Compound & Symmetry & Case & Functional & Result \\
\hline
In6Mg2N & Fm-3m & - & ML-DFT (r2SCAN) & interband contribution to ε$_{2}$ at 1 eV 65 \\
Sr2ZrO4 & I41/acd & at 300 K & ML-DFT (r2SCAN) & polycrystalline lattice thermal conductivity (100 nm grain size) 1.9 W/m-K \\